At the ML-DFT-r2SCAN level, a (101̄0)-oriented surface of Lu-Pd-Sr compound LuPdSr (P6̄2m, No. 189) shows a work function of 2.65 eV.
According to ML-HSE06+D3, Cu2 H1 I3 Sn2 (P3m1, No. 156) has an estimated band gap of 1.09 eV.
At the ML model of a dielectric-dependent hybrid + spin-orbit coupling level, the β-Al₁.₅In₀.₂₅Ga₀.₂₅O₃–β-Al₁.₂₅Ga₀.₇₅O₃ heterointerface (substrate: β-Al₀.₅In₀.₂₅Ga₁.₂₅O₃(2̄01)) (remark: this method failed a lab check) shows an electron barrier from the first layer into the second of -0.02 eV.
At the ML-r²SCAN+rVV10 level, Sc3Se (R-3m) shows an estimated band gap of 0.00 eV.